Surrogate-model predictions

1. cubic InP(110)/cubic BaZrO3(100): ML-estimated r²SCAN+rVV10 interfacial work of separation 0.7 J/m^2
2. tetragonal MoSi2(101)/orthorhombic Pd7Se4(110): ML-estimated r²SCAN+rVV10 interfacial work of separation 2.84 J/m^2
3. D8m W5Si3(110)/hexagonal Tm(10-11): ML-estimated r²SCAN+rVV10 interfacial work of separation 3.63 J/m^2
4. Pnma YAlO3(001) on F-43m ZnTe(110): ML-estimated r²SCAN+rVV10 interfacial work of separation 0.76 J/m^2
5. P-3m1 Ag2F(10-10) on Pm-3m Sc3InN(110): ML-estimated r²SCAN+rVV10 interfacial work of separation 3.49 J/m^2
6. Im-3m Mo(100) on Fm-3m Cu(111): ML-estimated r²SCAN+rVV10 interfacial work of separation 3.68 J/m^2
7. Pm-3m NbO(100) on Pm-3m NbIr3(100): ML-estimated r²SCAN+rVV10 interfacial work of separation 5.4 J/m^2
8. CsCl-type TbMg(100)/cubic Laves phase MgCu2(100): ML-estimated r²SCAN+rVV10 interfacial work of separation 2.47 J/m^2
9. I-42d CdSnP2(100) on C2/m Ga2O3(100): ML-estimated r²SCAN+rVV10 interfacial work of separation 0.32 J/m^2
10. rhombohedral Ba2NF(0001)/scheelite-type SrZnF4(112): ML-estimated r²SCAN+rVV10 interfacial work of separation 1.15 J/m^2
11. orthorhombic ZrSi(111)/tetragonal WB(001): ML-estimated r²SCAN+rVV10 interfacial work of separation 3.39 J/m^2
12. rhombohedral AgScO2(0001)/tetragonal SrWO4(101): ML-estimated r²SCAN+rVV10 interfacial work of separation 1.13 J/m^2
13. rhombohedral perovskite PrAlO3(11-20)/cubic HgF2(110): ML-estimated r²SCAN+rVV10 interfacial work of separation 2.89 J/m^2
14. orthorhombic Pb2OClF(010)/antiferroelectric PbZrO3(001): ML-estimated r²SCAN+rVV10 interfacial work of separation 0.63 J/m^2
15. cubic SrHg(110)/Cu3Au-type VIr3(110): ML-estimated r²SCAN+rVV10 interfacial work of separation 3.26 J/m^2
16. cubic Cs2PtCl6(110)/tetragonal LaOF(101): ML-estimated r²SCAN+rVV10 interfacial work of separation 0.29 J/m^2
17. Pt(111) deposited on Y2SiO5(−111): ML-estimated r²SCAN+rVV10 (remark: this method failed a lab check: a work of adhesion's change between two substrates) interfacial work of separation 1.23 J/m^2
18. Cd(0001) deposited on corundum-type In2O3(11−20): ML-estimated r²SCAN+rVV10 (remark: this method failed a lab check: a work of adhesion's change between two substrates) interfacial work of separation 0.89 J/m^2
19. face-centered cubic Ag(100)/rhombohedral PdCoO2(01-15): ML-estimated r²SCAN+rVV10 interfacial work of separation 2.06 J/m^2
20. B2 PrCd(100)/monoclinic TaSb2(10-1): ML-estimated r²SCAN+rVV10 interfacial work of separation 2.25 J/m^2
21. P63mc ZnO(11-20) on Pnma BeAl2O4(101): ML-estimated r²SCAN+rVV10 interfacial work of separation 1.68 J/m^2
22. cubic TmAu(111)/antiperovskite Ti3AlC(100): ML-estimated r²SCAN+rVV10 interfacial work of separation 2.73 J/m^2
23. Fm-3m VN(100) on F-43m InP(110): ML-estimated r²SCAN+rVV10 (remark: this method failed a lab check: work of separation) interfacial work of separation 0.85 J/m^2
24. cubic SrO(100)/orthorhombic AgCu2PS4(010): ML-estimated r²SCAN+rVV10 interfacial work of separation 0.43 J/m^2
25. monoclinic Pt3Si(10-1)/tetragonal CdZnTe2(100) [zincblende (110)]: ML-estimated r²SCAN+rVV10 (remark: this method failed a lab check: work of separation) interfacial work of separation 1.26 J/m^2
26. tetragonal Mo2N(001)/cubic ScAl3(111): ML-estimated r²SCAN+rVV10 interfacial work of separation 2.92 J/m^2
27. rhombohedral NaInSe2(10-11)/tetragonal TeO2(100): ML-estimated r²SCAN+rVV10 interfacial work of separation 0.63 J/m^2
28. orthorhombic V2C(110)/hexagonal NbSe2(0001): ML-estimated r²SCAN+rVV10 interfacial work of separation 2.79 J/m^2
29. tetragonal Nb5Se4(110)/B2 LiTl(100): ML-estimated r²SCAN+rVV10 interfacial work of separation 1.14 J/m^2
30. pyrite-type PdAs2(110)/bcc Cs(110): ML-estimated r²SCAN+rVV10 interfacial work of separation 1.1 J/m^2
31. α-NdB3O6(10-1)/tetragonal SnF4(001): ML-estimated r²SCAN+rVV10 interfacial work of separation 0.41 J/m^2
32. F-43m BeSe(110) on P42/mnm MgH2(110): ML-estimated r²SCAN+rVV10 interfacial work of separation 1.03 J/m^2